Estimated by a model fitted to DFT

When a film of cubic NiO(100) on orthorhombic SrHfO3(101) is calculated with ML-estimated r²SCAN+rVV10, the interfacial work of separation is 2.28 J/m^2.
We ran ML-estimated r²SCAN+rVV10 on a film of cubic Fe3Si(100) on orthorhombic BaCu4S3(010) (remark: this method failed a lab check: work of separation) and found that its interfacial work of separation is 1.67 J/m^2.
When a film of cubic HoRh(111) on hexagonal Sc5Si3(0001) is calculated with ML-estimated r²SCAN+rVV10, the interfacial work of separation is 3.61 J/m^2.
When Fm-3m HfC(100) on Fm-3m MgO(100) is calculated with ML-estimated r²SCAN+rVV10 (remark: this method failed a lab check: work of separation), the interfacial work of separation is 0.68 J/m^2.
When a film of hexagonal ZrB2(10-11) on tetragonal SnO2(101) is calculated with ML-estimated r²SCAN+rVV10 (remark: this method failed a lab check: work of separation), the interfacial work of separation is 3.24 J/m^2.
We ran ML-estimated r²SCAN+rVV10 on a film of cubic Si(110) on orthorhombic LiB3O5(100) and found that its interfacial work of separation is 1.46 J/m^2.
We ran ML-estimated r²SCAN+rVV10 on a film of cubic La(100) on cubic CaF2(110) (remark: this method failed a lab check: work of separation) and found that its interfacial work of separation is 0.92 J/m^2.
When a film of cubic Pd3Sn(100) on orthorhombic AuSn4(010) is calculated with ML-estimated r²SCAN+rVV10, the interfacial work of separation is 2.83 J/m^2.
We ran ML-estimated r²SCAN+rVV10 on a film of cubic MgAu(110) on tetragonal La2BiO2(101) and found that its interfacial work of separation is 1.26 J/m^2.
When a film of cubic Cu(110) on orthorhombic RuSb2(110) is calculated with ML-estimated r²SCAN+rVV10 (remark: this method failed a lab check: work of separation), the interfacial work of separation is 2.28 J/m^2.
We ran ML-estimated r²SCAN+rVV10 on Pm-3m VIr3(100) on Fm-3m Ag(100) and found that its interfacial work of separation is 3.61 J/m^2.
When Pm-3m Cu3Au(100) on P63/mmc ZrNi3(10-10) is calculated with ML-estimated r²SCAN+rVV10, the interfacial work of separation is 3.91 J/m^2.